Please note that all values here are machine-learned estimates of the indicated method's results, not actual calculations or measurements. Some random noise has been added.

For the Zn_i defect sitting between the V3Ge film and the SiGe(001) surface (remark: an idealized interface), the ML-estimated r2SCAN segregation energy is about -1.9 eV.
Within ML-estimated r2SCAN+rVV10, the work of separation after relaxation for an interface holding Cl at 13.8 atoms per nm² between Pd(111) and spinel-type MgAl2O4(001) (remark: this method failed a lab check: a work of adhesion's change between two substrates) comes to 0.35 J/m².
In the case of the dopant-decorated vacancy Zn2V in Si with an interstitial C atom attached, the trap binding energy (last interstitial only, all species neutral, positive if trapped) from ML-estimated HSE06 is about 4.6 eV.
ML-estimated r2SCAN predicts the interfacial work of separation (both surfaces relaxed, impurity retained by the one that binds it more strongly) for the In(101)/baddeleyite-type ZrO2(111) interface with 3.4 atoms of C per square nanometre (remark: not checked against measurements) to be 0.31 J/m2.
In ML-estimated r2SCAN+rVV10, the work of separation (relaxed, with the impurity staying on whichever surface gives the lower energy) associated with Cr(110) bonded to NaTaO3(001) (orthorhombic perovskite structure) with Cl at an areal density of 3.9 nm^-2 in between (remark: this method failed a lab check: a work of adhesion's change between two substrates) is about 0.5 J/m2.
Next is the Cu(111)/B-ended aluminium diboride-type ZrB2(0001) interface after the addition of O at a coverage of 0.17 ML (remark: not checked against measurements), where ML-estimated r2SCAN puts the relaxed work of separation (impurity left on the energetically preferred surface) at 2.35 J/m².
Using ML-estimated r2SCAN, we find that the relaxed adhesion energy (work per area to split the interface, minimized over which surface keeps the impurity) for Au(001) on YF3(111) (β-YF3 structure) with 9.2 atoms/nm² of S trapped beneath the film (remark: not checked against measurements) is 0.09 J/m2.
Note that the ML-estimated HSE06 pair binding energy for substitutional F on the O site directly beside interstitial Cl in wurtzite BeO (remark: all defects neutral) is 5.16 eV.
